According to ML-r2SCAN, the (2 0 1) surface plane of Ga2Rh3Mo (P4/mmm, no. 123) has a surface energy of 2.15 J/m².
At the ML-r2SCAN level, the (112) surface of Mg16OSe8S7 (I-4) shows a surface energy of 0.73 J/m².
At the ML-r2SCAN level, the (101) surface of I2BiH (I-4m2) shows a surface energy of 0.10 J/m².
At the ML-r2SCAN level, the (0 1 4) surface plane of V3Ti9C8 (P2/m, no. 10) shows a surface energy of 2.09 J/m².
According to ML-r²SCAN+rVV10, the (10-11) surface plane of Zn3N6Se2 (R-3, no. 148) has a surface energy of 0.65 J/m².
At the ML-r2SCAN level, the (001) surface of NaHgVO4 (P21/c) shows a surface energy of 0.39 J/m².
According to ML-r2SCAN, the (0 1 0) surface plane of BaSb2 (Pna21, no. 33) has a surface energy of 0.38 J/m².
At the ML-r2SCAN level, the (0 1 0) surface plane of KC6O3NbRb4 (P21/c, no. 14) shows a surface energy of 0.27 J/m².
At the ML-PBEsol level, the (0 1 -2) surface plane of In3ULu3O12 (P-1, no. 2) shows a surface energy of 0.95 J/m².
At the ML-r²SCAN+rVV10 level, the (10-11) surface of Pd2SbPo (P-6m2) shows a surface energy of 0.85 J/m².
According to ML-r²SCAN+rVV10, the (10-2) surface of KScZnTe3Pt3S3 (P-1) has a surface energy of 0.51 J/m².
According to ML-r2SCAN, the (0 0 1) surface plane of TaSr2Li3N4 (C2/c, no. 15) has a surface energy of 1.00 J/m².